{"formula": "Ni9BeSb2", "sg": "P4/mmm", "xc": "ML-r2SCAN", "cohesive energy with spin-orbit coupling [eV/atom]": 4.27}
{"formula": "TiSiNi2", "sg": "P-3m1", "xc": "ML-r2SCAN", "cohesive energy with spin-orbit coupling [eV/atom]": 5.19}
{"formula": "CaRhPtGa2", "sg": "I-4m2", "xc": "ML-r2SCAN", "cohesive energy with spin-orbit coupling [eV/atom]": 4.46}
{"formula": "scandium antimonide", "sg": "Pm-3m", "xc": "ML-r2SCAN", "cohesive energy with spin-orbit coupling [eV/atom]": 4.01}
{"formula": "Ca2AuFe2", "sg": "C2/m", "xc": "ML-r2SCAN", "cohesive energy with spin-orbit coupling [eV/atom]": 3.52}
{"formula": "BiPb2F8", "sg": "Imm2", "xc": "ML-r2SCAN", "cohesive energy with spin-orbit coupling [eV/atom]": 3.39}
{"formula": "Cu2Bi4S4O5", "sg": "Cmm2", "xc": "ML-r2SCAN", "cohesive energy with spin-orbit coupling [eV/atom]": 3.43}
{"formula": "Sc8Se8IBr4Cl3", "sg": "P1", "xc": "ML-r2SCAN+rVV10", "cohesive energy with spin-orbit coupling [eV/atom]": 4.70}
{"formula": "RhTa2Se2S4", "sg": "R3m", "xc": "ML-r2SCAN+rVV10", "cohesive energy with spin-orbit coupling [eV/atom]": 5.28}
{"formula": "Ca3Rh4Sb4", "sg": "P-3m1", "xc": "ML-r2SCAN", "cohesive energy with spin-orbit coupling [eV/atom]": 4.19}
{"formula": "Sn5Ga3Ba6As2P3", "sg": "C2/m", "xc": "ML-r2SCAN+rVV10", "cohesive energy with spin-orbit coupling [eV/atom]": 3.76}
{"formula": "CuLaBaS3", "sg": "Cmcm", "xc": "ML-r2SCAN+rVV10", "cohesive energy with spin-orbit coupling [eV/atom]": 5.26}